compound  functional  remark  electron barrier [eV]
AuGa on CdSe(000-1)  ML-r²SCAN with HSE06 band edges  this method failed a lab check  0.00
HfN/ZnTe(001) Schottky contact  ML-r²SCAN with HSE06 band edges  this method failed a lab check  1.23
ZrIr3/3C-SiC(110) Schottky contact  ML-r²SCAN with HSE06 band edges  this method failed a lab check  0.65
LaNi3/SiGe(100) Schottky contact  ML-r²SCAN with HSE06 band edges  this method failed a lab check  0.45
YCu2 on 3C-SiC(001)  ML-r²SCAN with HSE06 band edges  this method failed a lab check  0.48
Er5Si3/Si(100) Schottky contact, with segregated Be  ML-r²SCAN with HSE06 band edges  this method failed a lab check; 4f levels left out  0.24
Sc3RuC4/AlGaAs2(110) Schottky contact  ML-r²SCAN with HSE06 band edges  this method failed a lab check  0.66
ZrNi/Si(100) Schottky contact, with segregated Y  ML-r²SCAN with HSE06 band edges  this method failed a lab check  0.29
Y3Ge5/c-BN(001) Schottky contact  ML-r²SCAN with HSE06 band edges  this method failed a lab check  3.54
VPd3 on InAs(001)  ML-r²SCAN with HSE06 band edges  this method failed a lab check  -0.30
YB12/4H-SiC(000-1) Schottky contact  ML-r²SCAN with HSE06 band edges  this method failed a lab check  1.99
NiSi2 on 6H-SiC(0001)  ML-r²SCAN with HSE06 band edges  this method failed a lab check  0.82
CrB on Si(111), with segregated Au  ML-r²SCAN with HSE06 band edges  this method failed a lab check  0.61
LaIr2/ZnO(000-1) Schottky contact  ML-r²SCAN with HSE06 band edges  this method failed a lab check  0.05
Zr3In/InGaP2(110) Schottky contact  ML-r²SCAN with HSE06 band edges  this method failed a lab check  0.75
ErPt3/AlN(0001) Schottky contact  ML-r²SCAN with HSE06 band edges  this method failed a lab check; 4f levels left out  2.90
LaS/GaN(0001) Schottky contact  ML-r²SCAN with HSE06 band edges  this method failed a lab check  0.26
TiAl3 on InAlAs2(001)  ML-r²SCAN with HSE06 band edges  this method failed a lab check  0.39
Pd5B2/GaSb(110) Schottky contact  ML-r²SCAN with HSE06 band edges  this method failed a lab check  0.38
ZrAs on AlGaN2(000-1)  ML-r²SCAN with HSE06 band edges  this method failed a lab check  1.25
Ti3Pt/ZnO(0001) Schottky contact  ML-r²SCAN with HSE06 band edges  this method failed a lab check  -0.62
Hf3Rh5/ZnO(10-10) Schottky contact  ML-r²SCAN with HSE06 band edges  this method failed a lab check  -0.28
ErAs/c-BN(110) Schottky contact  ML-r²SCAN with HSE06 band edges  this method failed a lab check; 4f levels left out  2.60
VP/Cd2SeTe(001) Schottky contact  ML-r²SCAN with HSE06 band edges  this method failed a lab check  0.12
ZrPt3/diamond(111) Schottky contact  ML-r²SCAN with HSE06 band edges  this method failed a lab check  4.25
ScAg on AlGaN2(000-1)  ML-r²SCAN with HSE06 band edges  this method failed a lab check  1.28
Zr3Fe/AlGaN2(10-10) Schottky contact  ML-r²SCAN with HSE06 band edges  this method failed a lab check  1.54
TiZn3 on CdSe(0001)  ML-r²SCAN with HSE06 band edges  this method failed a lab check  -0.43
IrGe/Ga2AsP(110) Schottky contact  ML-r²SCAN with HSE06 band edges  this method failed a lab check  1.18
Nb3Te/ZnO(10-10) Schottky contact  ML-r²SCAN with HSE06 band edges  this method failed a lab check  -0.11
MgY on 4H-SiC(0001)  ML-r²SCAN with HSE06 band edges  this method failed a lab check  1.12
ZrW2/β-Ga2O3(-201) Schottky contact  ML-r²SCAN with HSE06 band edges  this method failed a lab check  -0.13